{"formula": "TlBiS₂(101̄4) [R3̄m]/CdP₂(100) [Pna2₁] heterojunction", "xc": "ML-r2SCAN+rVV10 with HSE06 band edges", "ΔE_v (TlBiS₂ relative to CdP₂) [eV]": 0.13}
{"formula": "AlP(110) [F4̄3m]/BeO(101̄0) [P6₃mc] heterojunction", "xc": "ML-r2SCAN+rVV10 with HSE06 band edges", "ΔE_v (AlP relative to BeO) [eV]": 3.41}
{"formula": "CaSe(100) [Fm3̄m]/HfSiO₄(100) [I4₁/amd] heterojunction", "xc": "ML-r2SCAN+rVV10 with HSE06 band edges", "ΔE_v (CaSe relative to HfSiO₄) [eV]": 3.63}
{"formula": "CuAlO₂(101̄0) [P6₃/mmc]/Lu₂WO₆(001) [P2/c] heterojunction", "xc": "ML-r2SCAN+rVV10 with HSE06 band edges", "ΔE_v (CuAlO₂ relative to Lu₂WO₆) [eV]": 2.23}
{"formula": "Fm-3m SnF3(100) on Fm-3m BaS(100), fit 2", "xc": "ML-r2SCAN+rVV10 with HSE06 band edges", "ΔE_v (SnF₃ relative to BaS) [eV]": -1.51}
{"formula": "R-3 Ba2BiSbO6(0001) on C2/c SrAl4O7(110), fit 2", "xc": "ML-r2SCAN+rVV10 with HSE06 band edges", "ΔE_v (Ba₂BiSbO₆ relative to SrAl₄O₇) [eV]": 1.83}
{"formula": "BeO(101̄0) [P6₃mc]/YFeO₃(110) [Pnma] heterojunction, lattice match 2", "xc": "ML-r2SCAN+rVV10 with HSE06 band edges", "ΔE_v (BeO relative to YFeO₃) [eV]": -0.71}
{"formula": "P42/mnm MgH2(101) on P63/mmc InGaO3(0001)", "xc": "ML-r2SCAN+rVV10 with HSE06 band edges", "ΔE_v (MgH₂ relative to InGaO₃) [eV]": 1.10}